Estimated by a model fitted to DFT

* wurtzite AlN [P63mc], nearest-neighbor pair of a H interstitial and Sn on the Al site: surrogate HSE06 (remark: shallow levels aren't counted) +2/0 level relative to the VBM 2.44 eV
* diamond cubic Si [Fd-3m], Ag on Si's site next to interstitial N: ML-estimated HSE06 charge-conserving binding energy for Ag_Si(0) + N_i(+1) → Ag_Si–N_i(+1) 1.16 eV
* SiC, As_C–V_C pair in the +1 charge state, 4H: ML-predicted r2SCAN migration barrier 4.84 eV
* α-quartz SiO2, nearest-neighbor pair of an Y_Si substitution and a P_Si substitution: surrogate HSE06 binding energy at E_F = the valence band's top -0.04 eV
* alpha-Ge, nearest-neighbour pair of an interstitial Be atom and substitutional Sb on the Ge site: surrogate HSE06 charge-conserving binding energy for Sb_Ge(+1) + Be_i(0) → Sb_Ge–Be_i(+1) 0.35 eV
* cubic Sc2O3 [Ia-3], nearest-neighbor pair of interstitial N and Ga on the Sc site: surrogate HSE06 (remark: shallow levels aren't counted) -1/-2 level, VBM-referenced 4.23 eV
* hexagonal GaN, S_N substitutional defect paired with the F interstitial at nearest-neighbour distance: surrogate HSE06 (remark: shallow levels aren't counted) location of ε(+2/0) above the valence band edge 0.26 eV
* m-HfO2, substitutional P on the O site paired with N substituting for O at nearest-neighbour distance: ML-estimated HSE06 binding energy (positive if they attract) (N_O(-1) + P_O(-1) → N_O–P_O(-2)) -0.17 eV
* MgO [Fm-3m], first-neighbour pair formed by the Ge_Mg substitutional defect and P occupying one O site: ML-HSE06 (remark: shallow levels aren't counted) +5/+3 ionization level above the VBM 0.52 eV
* β-Ga2O3, first-neighbour pair formed by O at an interstitial site and a single Ga vacancy: ML-HSE06 binding energy (positive if they attract) (v_Ga(-1) + O_i(0) → v_Ga–O_i(-1)) 1.95 eV
* theta-alumina, vanadium at an interstitial site paired with carbon at an interstitial site: ML-HSE06 (remark: shallow levels aren't counted) (+/0) charge transition level below the CBM 2.66 eV
* diamond (C), one H atom in an interstitial position immediately neighbouring a single P atom replacing C: estimated HSE06 binding energy with the Fermi level at the valence band's top -1.22 eV